Estimates, from a fitted model

# ML-estimated mean atomic volume [Å³]; ML-estimated Debye θ [kelvin]; ML-estimated linear thermal expansion coefficient [ppm/°C]; ML-estimated bulk modulus [GPa]; ML-estimated enthalpy of formation from the elements [eV/atom]
Na11P9In6: 24 280 23 35 -0.47
Gd3DyAg4Sn4: 24 250 15 71 -0.61
CaCo2C8N2O8: 17.1 310 5.6 36 -0.85
Ba2OSe: 29 190 15 48 -2.61
Li2Fe3Se4O12: 13.0 340 16 48 -1.37
Sr2AsBrO4: 17.6 310 16 59 -2.60
RbGeIn3O7: 14.2 360 9 110 -1.95
Cd3AsS4Cl: 23 210 14 38 -0.65
Tl5.82Na0.18Ba3O11F2: 16.1 240 14 100 -1.66
Cs5Tb6CuS27: 26 220 18 31 -1.34
K2V4Zn4S15: 23 240 18 24 -0.97
SnPtS: 19.1 310 9 140 -0.67
CaC2S2(NaF)6: 15.7 350 29 34 -2.23
Ni3InS3 (P212121, No. 19): 16.4 300 13 80 -0.52
Co3.8Fe0.2Nb2O9: 10.9 450 9 160 -2.05
LiZnH5N2P2O6: 9.7 430 18 41 -1.58